Estimates, from a fitted model

ML-estimated Debye temperature [K]:
Sr0.96Ba0.04ScSi4N7: 760
MnRh2Te2: 204
Co6Mo6N: 462
LiSiNi2: 455
Ta0.96Zr0.04: 261
Ag2Nb2Co2Se4O21: 331
YPd2Al: 254
LaMn0.93Sb1.84Bi0.16: 227
Ce3ZrAs5: 265
Sr2CuTe0.95W0.05O6: 390
LaAl4Sn2Rh: 319
hexagonal Yb2Pd (P63/mmc): 150
CoRhVAl: 447
YCrNbTa: 239
LaOs4Ge12: 342
GeFeTm: 302
cubic Mn2SiPt (F-43m): 333
Na1.94Li0.06SiO3: 529
Ge2IrS: 277
RbTb(WO4)2: 306
Al8Pd (I4/mmm): 442
LaCu0.97Sb1.92Se0.08: 234
strontium orthogermanate: 401
Tl(NiRu)2: 286
TiBAu2: 247
BiGa2Se4: 192
Nb4CrCu3O12: 438
TaAu: 259
Mg0.97Mn0.03O: 906
Y2Mn2In: 270
Zn0.83Mn0.17S: 319
Tb4FeGa4.94Ge7.06: 297